Estimates for ideal, clean interfaces

HfSe2(0001) (P-3m1) covered by Li(111) (Im-3m) by estimated r2SCAN+rVV10 (remark: this method failed a lab check: work of separation) → W_sep 1.26 J m⁻²
ZrO2(100) (P42/nmc) covered by Cu3Au(100) (Pm-3m) by estimated r2SCAN+rVV10 (remark: this method failed a lab check: work of separation) → W_sep 1.44 J m⁻²
P63/mmc Ti3AlC2(0001) on P213 CoSi(111) by estimated r2SCAN+rVV10 → W_sep 4.81 J m⁻²
I-42d MgGeAs2(110) on R-3m KYS2(0001) by estimated r2SCAN+rVV10 → W_sep 0.23 J m⁻²
ZrH2(101) (I4/mmm) covered by BaAg5(0001) (P6/mmm) by estimated r2SCAN+rVV10 → W_sep 1.8 J m⁻²
K2PtCl6(110) (Fm-3m) covered by Fe3Si(111) (Fm-3m) by estimated r2SCAN+rVV10 (remark: this method failed a lab check: work of separation) → W_sep 1.56 J m⁻²
NbSe2(0001) (P63/mmc) covered by Th(110) (Fm-3m) by estimated r2SCAN+rVV10 → W_sep 2.2 J m⁻²
RbNdS2(10-11) (R-3m) covered by Ni3S2(10-11) (R32) by estimated r2SCAN+rVV10 (remark: this method failed a lab check: work of separation) → W_sep 0.52 J m⁻²